Calculated results with some random noise added

Task: estimate the approximate HSE06 hybrid DFT result for Ge substituting for Ga adjacent to a missing O atom in β-Ga2O3 (remark: Ge_Ga–v_O(+3) has rearranged away from the named sites).
Answer: transition level below conduction band (+3/+1) 2.5 eV